Surrogate-model predictions

ZB GaAs, F_As-Li_i pair
functional: ML-estimated HSE06
remark: shallow levels aren't counted
transition level for +1/-1 relative to the VBM: 0.88 eV

fluorite CeO2, Cl_O substitution next to substitutional Fe on the Ce sublattice
functional: surrogate HSE06
remark: shallow levels aren't counted
E(+2/+1) − E_VBM: 0.8 eV

wurtzite AlN, N_i defect directly beside C at a site normally held by N
functional: surrogate HSE06
remark: shallow levels aren't counted
thermodynamic charge transition level (+2/+1) from the valence band: 1.57 eV

α-quartz SiO2, Mg-on-Si substitution adjacent to a single Zn atom replacing Si
functional: ML-predicted HSE06
equilibrium binding energy at the conduction band's bottom: -2.71 eV

monoclinic HfO2, nearest-neighbor pair of interstitial Li and interstitial F
functional: ML-HSE06
binding energy for F_i(0) + Li_i(+1) → F_i–Li_i(+1): 0.45 eV

beta-Si3N4, Be interstitial paired with a C_i interstitial
functional: ML-predicted HSE06
remark: shallow levels aren't counted
+1/0 charge-state transition energy above the VBM: 2.5 eV

rutile GeO2, nearest-neighbor pair of a germanium vacancy and a Fe_Ge substitution
functional: ML-estimated HSE06
remark: shallow levels aren't counted
(-2/-3) level measured from the valence band maximum: 1.99 eV

α-Al2O3, Sr on Al's site next to interstitial F
functional: ML-predicted HSE06
remark: shallow levels aren't counted
location of ε(-1/-2) above the valence band edge: 2.47 eV

YF3, interstitially diffusing Re carrying total charge +2, orthorhombic
functional: ML-estimated r2SCAN
migration barrier: 1.92 eV

zircon, ZrSiO4, Fe at a site normally held by Si paired with Y substituting for Si at nearest-neighbour distance
functional: ML-predicted HSE06
remark: shallow levels aren't counted
0/-1 thermodynamic level (from VBM): 1.39 eV

cubic BN, complex of P on the N site and substitutional Si on the N sublattice
functional: ML-estimated HSE06
remark: shallow levels aren't counted
+3/+2 level relative to the VBM: 0.35 eV

zinc-blende SiGe (space group F-43m), complex of an extra, interstitial C atom and a F interstitial, an ordered alloy
functional: estimated HSE06
binding energy when E_F lies at mid-gap: 0.88 eV

Cu2O (space group Pn-3m), Cl_O-P_O pair
functional: ML-estimated HSE06
pair binding energy at total charge +1: 0.2 eV

wurtzite BeO, C interstitial and an interstitial Li atom on neighbouring sites
functional: surrogate HSE06
remark: shallow levels aren't counted
+3/+2 level, VBM-referenced: 2.54 eV

bulk 2H-MoS2, missing Mo atom next to a Fe interstitial
functional: ML-estimated HSE06
remark: shallow levels aren't counted
thermodynamic charge transition level (+1/0) from the valence band: 0.14 eV

hexagonal La2O3, complex of a Nb_La substitution and silicon on the lanthanum site
functional: ML-HSE06
remark: shallow levels aren't counted
thermodynamic +1/-1 level above the valence band: 4.62 eV